BeAg2GeS4 [I-42m] was studied in ML-r²SCAN, where its largest shear thickness coupling k2 equals 1.1 %. Within ML-r²SCAN, RbB$_4$O$_6$F [C2, no. 5] is found to have a largest shear thickness coupling k2 of 0.7 %. MnCd$_2$GeS$_4$ [Pmn2$_1$, no. 31] was studied in ML-r2SCAN and HSE06, where its largest shear thickness coupling k2 equals 3.6 %. Within ML-r²SCAN, CaK$_2$Si$_2$O$_6$ [C222$_1$, no. 20] is found to have a largest shear thickness coupling k2 of 0.4 %.